Calculated results with some random noise added

Formula & Symmetry & System & Method & Result \\
\hline
monoclinic HfO2 & - & complex of Mg in place of one Hf atom and Sn at a Hf site & approximate HSE06 & defect-pair binding energy for Mg_Hf(-2) + Sn_Hf(-2) → Mg_Hf–Sn_Hf(-4) -0.65 eV \\
4H-SiC & P63mc & complex of P replacing a Si atom and Ti on the Si site & approximate HSE06 & complex binding energy with E_F at the valence band's top 0.22 eV \\